Surrogate-model predictions for known or invented materials:

* orthorhombic NaY<sub>2</sub>CuS<sub>4</sub> (No. 63), (101)-oriented surface: ML-r²SCAN+rVV10 surface energy γ 0.74 J m⁻²
* H27C18SN3O6 (P21): ML-r²SCAN+rVV10 valence-band hole effective mass 13.5 m0
* Sc5As2 (C2/c), (100) surface: ML-DFT-r2SCAN r²SCAN ΔE<sub>ads</sub>(O) -3.88 eV
* Gd10Sc2Ga6Te12S19 (R3): ML-DFT-r2SCAN predicted bandgap 1.03 eV